Formula, Space group, System, Functional, Frequency below which heat is carried (50%) [cm-1]
MnGaO3, #11, at 300 K, ML-r²SCAN+U, 78
MgCuP4O12, C2/c, at 300 K, ML-r²SCAN+U, 57